Learned estimates of DFT results (not first-principles results):

Ti12Pt3Au (10-11) in P-3m1
functional: ML-RPBE
DFT-RPBE adsorption energy E_ads of Cl: -2.6 eV

Ni2Ti3Cr3 in Cc
functional: ML-GGA-PBEsol
B0: 199 GPa

Ca3Nb4ZnO14 in R-3m
functional: ML-r2SCAN+U
effective mass (holes): 2.3 m0

amorphous Hf28P4.6O67.4
functional: ML-r2SCAN+rVV10
remark: a learned potential made the glass
per-atom formation energy: -3.5 eV/atom

amorphous GeSbTeSe (atomic ratio Ge:Sb:Te:Se = 48:10:13:29)
functional: ML-r2SCAN+D3
remark: a learned potential made the glass
estimated Eg excluding tail states: 1.2 eV

TlLa3O6 in Cmc21
functional: ML-r²SCAN
electronic contribution to the dielectric constant: 4.6

GdRu2Cu2 (010) in Fddd
functional: ML-r²SCAN
surface energy: 1.7 J/m^2

Pa2SiC2 in I4/mmm, (112) surface
functional: ML-r²SCAN
electron work function: 3.1 eV

InSr2As in R-3m
functional: ML-r2SCAN+rVV10, from the Fermi surface
mean intraband plasma frequency: 2.4 eV

AlCdNi2Pt7Rh2 in Cm
functional: ML-r²SCAN
formation enthalpy: -0.3 eV/atom

Ca2CuRh3O8 in Cm
functional: ML-PBEsol+U
ε(0): 17

GaN channel with an amorphous NbTaSe5 dielectric
functional: ML-r2SCAN with hybrid band edges
remark: a learned potential made the glass; this method failed a lab check
conduction band offset (CBO, barrier for electrons): 0.8 eV

Rb2LiInCl6 in R-3m
functional: ML-r2SCAN+rVV10
effective mass of electrons: 0.7 m0

InSiS3 bilayer
functional: ML-r2SCAN+rVV10
remark: this method failed a lab check
separation work: 0.24 J/m^2

crystalline Mo3VN4–amorphous ZrO2 interface
functional: ML-r²SCAN
remark: a learned potential made the glass; this method failed a lab check
effective work function of the metal on the dielectric: 3.9 eV

FeOF (iron oxyfluoride) in Pnma, (100) surface plane
functional: ML-r²SCAN
ionisation energy: 7.5 eV